Learned estimates of DFT results for real and hypothetical materials (not first-principles results):

B3AsP2 (P3m1) was studied in ML-r2SCAN+rVV10, where its hole effective mass equals 0.4 m_e.

LaK5F8 (No. 119) was studied in ML-r²SCAN, where its hole effective mass equals 12 m_e.

LiFePS4 (No. 194) was studied in ML-r2SCAN+U, where its hole effective mass equals 4 m_e.

Mg4NiO5 (No. 10) was studied in ML-r2SCAN+U, where its hole effective mass equals 3 m_e.